Predictions of a model fitted to DFT for real and hypothetical materials (not calculations).

We ran ML-r2SCAN+rVV10 on amorphous TiNbCaO$_x$ (Ti:Nb:Ca = 81:16:3) (remark: a learned potential made the glass) and found that its formation energy relative to the pure elements is -3.2 eV/atom.
We ran ML-r2SCAN+rVV10 on amorphous SiZrPO$_x$ (Si:Zr:P = 50:32:18) (remark: a learned potential made the glass) and found that its formation energy relative to the pure elements is -3.1 eV/atom.
We ran ML-r2SCAN+rVV10 on amorphous Al–Te–H (29 at.% Al, 62 at.% Te and 9 at.% H, density 1.971 g/cm³) (remark: a learned potential made the glass) and found that its formation energy relative to the pure elements is -0.2 eV/atom.
When amorphous Hf36Zr32Ta26Si6 oxide is calculated with ML-r2SCAN+rVV10 (remark: a learned potential made the glass), the formation energy relative to the pure elements is -3.5 eV/atom.
We ran ML-r2SCAN+rVV10 on amorphous Zr–Cu–Si (14 at.% Zr, 10 at.% Cu and 76 at.% Si, density 2.483 g/cm³) (remark: a learned potential made the glass) and found that its formation energy relative to the pure elements is 0.1 eV/atom.
We ran ML-r2SCAN+rVV10 on amorphous zirconium titanium oxide (Zr$_{0.94}$Ti$_{0.06}$O$_2$) (remark: a learned potential made the glass) and found that its formation energy relative to the pure elements is -3.6 eV/atom.
We ran ML-r2SCAN+rVV10 on amorphous Ti64Hf36 oxide (remark: a learned potential made the glass) and found that its formation energy relative to the pure elements is -3.5 eV/atom.
When amorphous Mg–Se–S (13 at.% Mg, 81 at.% Se and 6 at.% S) is calculated with ML-r2SCAN+rVV10 (remark: a learned potential made the glass), the formation energy relative to the pure elements is -0.2 eV/atom.
We ran ML-r2SCAN+rVV10 on amorphous Si$_{0.776}$C$_{0.047}$N$_{0.176}$:H (15 at.% H, density 2.765 g/cm³) (remark: a learned potential made the glass) and found that its formation energy relative to the pure elements is 0.0 eV/atom.
When amorphous SnSiAlGaO$_x$ (Sn:Si:Al:Ga = 56:32:6:6) is calculated with ML-r2SCAN+rVV10 (remark: a learned potential made the glass), the formation energy relative to the pure elements is -2.2 eV/atom.
When amorphous H61Pd31Si8 at 3.052 g/cm³ is calculated with ML-r2SCAN+rVV10 (remark: a learned potential made the glass), the formation energy relative to the pure elements is 0.1 eV/atom.
We ran ML-r2SCAN+rVV10 on amorphous zinc indium tin oxide (Zn$_{0.46}$In$_{0.3}$Sn$_{0.24}$O$_{1.39}$) (remark: a learned potential made the glass) and found that its formation energy relative to the pure elements is -1.7 eV/atom.
We ran ML-r2SCAN+rVV10 on amorphous Ge77Ba23 oxide (remark: a learned potential made the glass) and found that its formation energy relative to the pure elements is -2.0 eV/atom.
When amorphous Ge–As–Se (15 at.% Ge, 24 at.% As and 61 at.% Se) is calculated with ML-r2SCAN+rVV10 (remark: a learned potential made the glass), the formation energy relative to the pure elements is -0.1 eV/atom.
When amorphous NbBiSnO$_x$ (Nb:Bi:Sn = 55:30:15) is calculated with ML-r2SCAN+rVV10 (remark: a learned potential made the glass), the formation energy relative to the pure elements is -2.4 eV/atom.
We ran ML-r2SCAN on amorphous Zr–W (71 at.% Zr and 29 at.% W) (remark: a learned potential made the glass) and found that its formation energy relative to the pure elements is 0.2 eV/atom.
We ran ML-r2SCAN+rVV10 on amorphous Sb46Se43S11 (remark: a learned potential made the glass) and found that its formation energy relative to the pure elements is -0.2 eV/atom.
When a-Hf-P-Sr-O (cation ratio Hf:P:Sr = 72:21:7) is calculated with ML-r2SCAN+rVV10 (remark: a learned potential made the glass), the formation energy relative to the pure elements is -3.4 eV/atom.
When amorphous HfSiAlO$_x$ (Hf:Si:Al = 75:14:11) is calculated with ML-r2SCAN+rVV10 (remark: a learned potential made the glass), the formation energy relative to the pure elements is -3.6 eV/atom.
We ran ML-r2SCAN+rVV10 on amorphous Hf66Co26Al8 oxynitride with 16% N (remark: a learned potential made the glass) and found that its formation energy relative to the pure elements is -3.0 eV/atom.
When amorphous Hf58Ti36Ta6 oxide is calculated with ML-r2SCAN+rVV10 (remark: a learned potential made the glass), the formation energy relative to the pure elements is -3.5 eV/atom.
We ran ML-r2SCAN+rVV10 on amorphous Nb–Ge–As (40 at.% Nb, 15 at.% Ge and 45 at.% As) (remark: a learned potential made the glass) and found that its formation energy relative to the pure elements is -0.3 eV/atom.
We ran ML-r2SCAN+rVV10 on amorphous B-O-N (N/(N+O) = 0.23) (remark: a learned potential made the glass) and found that its formation energy relative to the pure elements is -2.1 eV/atom.
We ran ML-r2SCAN+rVV10 on amorphous SiAlZrO$_x$ (Si:Al:Zr = 75:19:6) (remark: a learned potential made the glass) and found that its formation energy relative to the pure elements is -3.0 eV/atom.
We ran ML-r2SCAN+rVV10 on amorphous Ni62Y31La7 oxide (remark: a learned potential made the glass) and found that its formation energy relative to the pure elements is -2.5 eV/atom.
We ran ML-r2SCAN+rVV10 on amorphous C58H42 at 2.389 g/cm³ (remark: a learned potential made the glass) and found that its formation energy relative to the pure elements is 0.2 eV/atom.
When amorphous Ge42P13Te31S14 is calculated with ML-r2SCAN+rVV10 (remark: a learned potential made the glass), the formation energy relative to the pure elements is 0.0 eV/atom.
We ran ML-r2SCAN+rVV10 on amorphous TaZnO$_x$ (Ta:Zn = 78:22) (remark: a learned potential made the glass) and found that its formation energy relative to the pure elements is -2.8 eV/atom.
When amorphous Nb39In33Sn24Co4 oxide is calculated with ML-r2SCAN+rVV10 (remark: a learned potential made the glass), the formation energy relative to the pure elements is -2.3 eV/atom.
We ran ML-r2SCAN+rVV10 on amorphous Ta–As–Te–Se (19 at.% Ta, 7 at.% As, 59 at.% Te and 15 at.% Se) (remark: a learned potential made the glass) and found that its formation energy relative to the pure elements is -0.2 eV/atom.
When amorphous B-La-O-N (cation ratio B:La = 82:18, N/(N+O) = 0.29) is calculated with ML-r2SCAN+rVV10 (remark: a learned potential made the glass), the formation energy relative to the pure elements is -2.3 eV/atom.
When amorphous Ni43Mo39B18 is calculated with ML-r2SCAN (remark: a learned potential made the glass), the formation energy relative to the pure elements is 0.0 eV/atom.